Estimates for ideal, clean interfaces

At the surrogate r²SCAN+rVV10 level, a Pt (001) coating on B-terminated aluminium diboride-type HfB2 (0001) (remark: this method has passed no lab check, and failed one on pairs that react) shows a work of separation of 4.96 J/m².

According to surrogate r²SCAN+rVV10, a Fd-3m TiW (100) [bcc (100)]/Pbca HfO2 (010) junction (remark: this method failed a lab check: work of separation) has a work of separation of 2.66 J/m².

At the surrogate r²SCAN+rVV10 level, a Pnma LaCrO3 (100)/F-43m ZnS (110) junction shows a work of separation of 1.39 J/m².

At the surrogate r²SCAN+rVV10 level, a Cmce LaOS (201)/F-43m SiC (110) junction shows a work of separation of 1.7 J/m².

According to surrogate r²SCAN+rVV10, a P6/mmm TaB2 (10-11)/P63/mmc Ti3SiC2 (0001) junction has a work of separation of 4.58 J/m².

According to surrogate r²SCAN+rVV10, a Pmn21 AgCd2GaS4 (100)/P63mc CdSe (10-10) junction has a work of separation of 0.47 J/m².

At the surrogate r²SCAN+rVV10 level, a Cmcm Nb2B3 (010)/P63/mmc AuSn (10-11) junction shows a work of separation of 3.03 J/m².

At the surrogate r²SCAN+rVV10 level, Ir(001) on NiSi(210) (MnP structure) (remark: this method has passed no lab check, and failed one on pairs that react) shows a work of separation of 4.63 J/m².

According to surrogate r²SCAN+rVV10, a P21/m MoTe2 (001)/R-3m RbLuSe2 (10-14) junction (remark: this method failed a lab check: work of separation) has a work of separation of 0.34 J/m².

According to surrogate r²SCAN+rVV10, a P63/mmc Zr (10-11)/P63/mmc K3Sb (0001) junction (remark: this method failed a lab check: work of separation) has a work of separation of 0.87 J/m².

At the surrogate r²SCAN+rVV10 level, a Fd-3m LaRu2 (100)/P63/mcm Nb5N6 (10-10) junction shows a work of separation of 3.99 J/m².

At the surrogate r²SCAN+rVV10 level, a Pnnm PtGe2 (110)/F-43m VFeSb (100) junction (remark: this method failed a lab check: work of separation) shows a work of separation of 2.27 J/m².

At the surrogate r²SCAN+rVV10 level, a P42/mnm Bi2MgO6 (110)/Pbam Pb3O4 (100) junction shows a work of separation of 0.95 J/m².

At the surrogate r²SCAN+rVV10 level, a P63/mmc SrAgP (10-10)/Pnma SnS (100) junction shows a work of separation of 0.61 J/m².

At the surrogate r²SCAN+rVV10 level, a C2/m NbSb2 (001)/P-31m Ta2N (10-10) junction shows a work of separation of 3.62 J/m².

At the surrogate r²SCAN+rVV10 level, a Pm-3m ZrRu (110)/Pnma SrNbO3 (100) junction shows a work of separation of 2.67 J/m².

According to surrogate r²SCAN+rVV10, Ir(001) on Mo-ended SrMoO3(001) (cubic perovskite structure) (remark: this method has passed no lab check, and failed one on pairs that react) has a work of separation of 3.17 J/m².

At the surrogate r²SCAN+rVV10 level, P63/mmc YSF(10-10) on P-3m1 La2O2Se(01-11) shows a work of separation of 0.67 J/m².

According to surrogate r²SCAN+rVV10, a P4/mmm CoPt (100)/I4/mmm Sr4P2O (001) junction (remark: this method failed a lab check: work of separation) has a work of separation of 1.88 J/m².

According to surrogate r²SCAN+rVV10, P-43m Cu3TaSe4(110) on Pnma SrZrO3(001) has a work of separation of 0.86 J/m².

At the surrogate r²SCAN+rVV10 level, Pmn21 Cu2HgSiS4(110) on I41/amd TbVO4(110) shows a work of separation of 0.52 J/m².

At the surrogate r²SCAN+rVV10 level, a P-3m1 Co2AlSi2 (01-11)/P42/nmc ZrO2 (001) junction (remark: this method failed a lab check: work of separation) shows a work of separation of 1.37 J/m².

At the surrogate r²SCAN+rVV10 level, a Fm-3m BaO (100)/Pm-3m KZnF3 (110) junction shows a work of separation of 0.44 J/m².

According to surrogate r²SCAN+rVV10, Pb(001) on NbC(110) (rock salt structure) (remark: this method has passed no lab check, and failed one on pairs that react) has a work of separation of 1.86 J/m².